Machine-learning estimates, not calculations

orthorhombic AuSn4(110) on top of cubic TaN(100) was studied in estimated r²SCAN+rVV10, where its W_sep equals 1.1 J/m^2.
Within estimated r²SCAN+rVV10, rhombohedral PdCoO2(01-15) on top of cubic Co2MnGa(100) is found to have a W_sep of 3.9 J/m^2.
cubic RuAl(100) on top of orthorhombic LaAsTe(100) was studied in estimated r²SCAN+rVV10 (remark: this method failed a lab check: work of separation), where its W_sep equals 3.1 J/m^2.
trigonal Ta2C(01-11) on top of monoclinic NbSb2(10-1) was studied in estimated r²SCAN+rVV10, where its W_sep equals 2.1 J/m^2.
Within estimated r²SCAN+rVV10, rhombohedral Ni3S2(10-11) on top of NiAs-type RhTe(10-11) is found to have a W_sep of 1.5 J/m^2.
Within estimated r²SCAN+rVV10, the interface between Ag(111) and Li2O(111) (remark: this method failed a lab check: a work of adhesion's change between two substrates) is found to have a W_sep of 0.6 J/m^2.
Within estimated r²SCAN+rVV10, α-Ta(110) on top of L12 NbRh3(111) is found to have a W_sep of 5.4 J/m^2.
body-centered tetragonal In(110) on top of tetragonal AlInAs2(112) [zincblende (110)] was studied in estimated r²SCAN+rVV10 (remark: this method failed a lab check: work of separation), where its W_sep equals 0.8 J/m^2.